Estimates for ideal, clean interfaces

At the surrogate r2SCAN+rVV10 level, a cubic TiIr3(110)/rhombohedral LaAlO3(10-14) stack (remark: this method failed a lab check: work of separation) shows a work of separation of 2.17 J/m².

At the surrogate r2SCAN+rVV10 level, a cubic LaPd3(110)/Pu2C3-type Y2C3(110) stack shows a work of separation of 3.17 J/m².

According to surrogate r2SCAN+rVV10, a tetragonal TiAl(001)/cubic RbCl(100) stack (remark: this method failed a lab check: work of separation) has a work of separation of 0.33 J/m².

According to surrogate r2SCAN+rVV10, a C15 HfMo2(110)/α-SnWO4(010) stack (remark: this method failed a lab check: work of separation) has a work of separation of 2.25 J/m².

At the surrogate r2SCAN+rVV10 level, a CsCl-type TmTl(110)/tetragonal BaNb4O6(001) stack shows a work of separation of 2.07 J/m².

According to surrogate r2SCAN+rVV10, P4mm BaTiO3(110) on I-42d MgGeAs2(110) has a work of separation of 1.26 J/m².

At the surrogate r2SCAN+rVV10 level, I4mm BaSrTi2O6(100) [perovskite (110)] on Cmcm BaCu4S3(011) shows a work of separation of 0.67 J/m².

At the surrogate r2SCAN+rVV10 level, a tetragonal BiOF(001)/cubic GeTe(100) stack shows a work of separation of 0.36 J/m².